formula  symmetry  functional  ferromagnetic stabilization energy relative to the lowest competing magnetic order [meV per magnetic atom]
tetragonal Fe2Y3B2N3  I4/mmm  ML-r2SCAN  5
YCo4Ga  P6/mmm  ML-vdW-DF-cx  12